Neural-network predictions for materials that may not exist (not calculations)

| formula | symmetry | case | functional | result |
|---|---|---|---|---|
| Nb | Im-3m | dilute La solute | ML-DFT-r2SCAN | heat of solution from its element 2.02 eV |
| trigonal FrBaVF₆ | P3m1, trigonal | - | ML-DFT-HSE06 | estimated band gap 3.63 eV |